Surrogate-model predictions

We ran ML-r²SCAN+rVV10 on P63/mmc V2AlC(0001) on C2221 Y3TaO7(110) (remark: this method failed a lab check: work of separation) and found that its work of interfacial separation is 2.61 J/m2.
We ran ML-r²SCAN+rVV10 on a tetragonal V3B2(100)/tetragonal TiSb2(110) junction and found that its work of interfacial separation is 3.4 J/m2.
We ran ML-r²SCAN+rVV10 on C2/m Ni3Sn4(20-1) on I-42m Ag2BaGeS4(100) (remark: this method failed a lab check: work of separation) and found that its work of interfacial separation is 0.93 J/m2.
When a tetragonal Mo5Si3(101)/tetragonal Hf2Ge(112) junction is calculated with ML-r²SCAN+rVV10, the work of interfacial separation is 4.25 J/m2.
When an orthorhombic Nb2B3(111)/rhombohedral CaSnF6(11-20) junction is calculated with ML-r²SCAN+rVV10 (remark: this method failed a lab check: work of separation), the work of interfacial separation is 1.37 J/m2.
We ran ML-r²SCAN+rVV10 on Fm-3m Li2Se(111) on Immm Rb2PtS2(011) and found that its work of interfacial separation is 0.38 J/m2.
We ran ML-r²SCAN+rVV10 on P4/mmm TiAl(001) on P6422 TaSi2(10-10) and found that its work of interfacial separation is 4.37 J/m2.
When an orthorhombic MoO3(100)/cubic Rb2S(110) junction is calculated with ML-r²SCAN+rVV10, the work of interfacial separation is 0.58 J/m2.
We ran ML-r²SCAN+rVV10 on a tetragonal Pd4S(110)/hexagonal BaNiO3(10-10) junction (remark: this method failed a lab check: work of separation) and found that its work of interfacial separation is 1.28 J/m2.
When a rhombohedral Ti8C5(01-12)/cubic LuMg(100) junction is calculated with ML-r²SCAN+rVV10, the work of interfacial separation is 2.25 J/m2.
We ran ML-r²SCAN+rVV10 on the La(001)–MnP-type PdSi(111) interface (remark: this method has passed no lab check, and failed one on pairs that react) and found that its work of separation (WoS) is 2.9 J/m2.
We ran ML-r²SCAN+rVV10 on I4/mmm TiAl3(001) on Fm-3m HfB12(111) and found that its work of interfacial separation is 5.56 J/m2.
When an α2-Ti3Al(0001)/cubic BaSnO3(100) junction is calculated with ML-r²SCAN+rVV10 (remark: this method failed a lab check: work of separation), the work of interfacial separation is 3.84 J/m2.
We ran ML-r²SCAN+rVV10 on the Cu(111)–ζ-Fe2N-type V2C(110) interface (remark: this method has passed no lab check, and failed one on pairs that react) and found that its work of separation (WoS) is 3.38 J/m2.
We ran ML-r²SCAN+rVV10 on P-6m2 WC(11-20) on Pm-3m ScAl3(100) and found that its work of interfacial separation is 3.58 J/m2.
We ran ML-r²SCAN+rVV10 on P-6m2 WC(10-10) on Pna21 BiInO3(010) (remark: this method failed a lab check: work of separation) and found that its work of interfacial separation is 1.72 J/m2.
When the Ir(111)–zircon-type YVO4(100) interface is calculated with ML-r²SCAN+rVV10 (remark: this method failed a lab check: a work of adhesion's change between two substrates), the work of separation (WoS) is 0.99 J/m2.
When a CsCl-type TbZn(100)/tetragonal W5Si3(100) junction is calculated with ML-r²SCAN+rVV10, the work of interfacial separation is 3.74 J/m2.
When a 413 MAX phase AlTi4N3(0001)/CsCl-type ThTe(110) junction is calculated with ML-r²SCAN+rVV10, the work of interfacial separation is 2.71 J/m2.
We ran ML-r²SCAN+rVV10 on a tetragonal Nb5Te4(100)/TiO2(101) [I41/amd] junction (remark: this method failed a lab check: work of separation) and found that its work of interfacial separation is 0.61 J/m2.
We ran ML-r²SCAN+rVV10 on I41md TaP(101) on P63/mmc Nb2AlC(0001) and found that its work of interfacial separation is 4.57 J/m2.
We ran ML-r²SCAN+rVV10 on a tetragonal CoGa3(100)/cubic TaC(100) junction and found that its work of interfacial separation is 1.8 J/m2.
We ran ML-r²SCAN+rVV10 on F-43m CdSe(110) on F-43m CuI(100) and found that its work of interfacial separation is 0.35 J/m2.
We ran ML-r²SCAN+rVV10 on an orthorhombic CaSO4(100)/monoclinic CuNbO3(110) junction and found that its work of interfacial separation is 0.91 J/m2.